| Compound | Symmetry | Method | Result |
|---|---|---|---|
| CuMgV2O6 | P2_1/c | ML-r2SCAN+U | energy separation to the next valence band of the same spin 0.000 eV |
| Gd3AlS6 | Cmc2_1 | ML-r2SCAN meta-GGA | vibrational Helmholtz free energy at 100 K 34.9 meV/atom |
| Si12H30N2O7 | Cc | ML-r2SCAN+rVV10 shifted to the HSE06 gap | α at 589 nm (direct transitions only) 0.0 per μm |
| CsRbHfI2Br4 | P21/c | ML-r2SCAN+SOC | spin-orbit-induced spin splitting in the valence band 0.00 meV |